Actually the ML-estimated volume per atom of SrV₂Ge₄H₂₆N₂O₁₄ is 9.31 Å³.